Rough figures, taken from calculations and perturbed at random

Calculations on the lutetium–tantalum complex (Lu_{Hf}–Ta_{Hf}) in monoclinic HfO2 (P21/c) with approximate DFT-HSE06 yield a (+/0) thermodynamic transition level below the conduction band edge of 5.48 eV.